Estimates, from a fitted model

# ML-estimated band gap [eV]; ML-estimated enthalpy of formation [eV/atom]; ML-estimated volume per atom [Å^3]; ML-estimated Debye temperature [K]
copper phosphide CuP₁₅: 1.3, -0.06, 21, 364
lanthanum molybdenum nitride LaMoN₃: 1.1, -1.05, 12.9, 432
Te2.7Se0.3P: 0.9, 0.03, 32, 142
K₃Sc₂P₃S₁₂: 2.4, -1.21, 25, 250
SrZnGeSe4: 2.5, -1.06, 27, 222
gallium aluminum phosphide Ga₀.₉₆Al₀.₀₄P: 2.3, -0.53, 20, 442
rubidium lanthanum cadmium telluride RbLaCdTe₃ (Cmcm): 2.0, -1.26, 38, 139
Cr₂SO₆: 3.0, -1.94, 11.1, 554
Sr₆Al₄B₁₄O₃₃: 5.6, -3.04, 10.8, 510
CdTe₀.₆S₀.₄: 1.5, -0.60, 30, 173
Ag₃SH: 1.4, 0.00, 16.1, 159
lanthanum gallium oxide La₂Ga₄O₉: 4.3, -2.78, 13.1, 446
Al0.27Zn0.73Sb0.1Te0.9: 2.0, -0.57, 29, 223
TlAlP₂O₆ (P2₁): 4.8, -2.47, 14.7, 328
gallium copper sulfide Ga₁.₉₅Cu₀.₁S₂.₉: 2.7, -0.98, 21, 311
sodium gallium zirconium selenide NaGaZr₃Se₈: 1.5, -1.38, 24, 218
B₂S₂O₇: 7.2, -1.78, 11.8, 420
MgNa2SiS4 (I-4): 4.3, -1.34, 21, 319
vanadium chromium oxide VCrO₅: 1.4, -2.03, 13.0, 399
ZnSe₀.₂₅S₀.₇₅: 3.2, -1.01, 20, 321
calcium cerium oxide CaCe₂O₄ (I-43d): 3.0, -3.67, 15.4, 399
Li₂ZnGeTe₄: 1.0, -0.59, 29, 188
P2Se0.75O4.25: 5.1, -1.94, 16.0, 288
La3Tm6AuSe6S9: 1.7, -2.09, 23, 244